Estimates, from a fitted model

# ML-estimated compression modulus [GPa]
Cr2GeO4 133
VSiSnRu 159
Fe₁.₀₁S₀.₁₅Se₀.₈₅ 38.3
TiNbAlN 187
Ta₀.₀₁Pt₀.₉₉ 289
LaIn2ClO4 94
Ni₆As 190
As₀.₁P₆.₁₂Mn₀.₇₃Te₂.₀₅ 44.6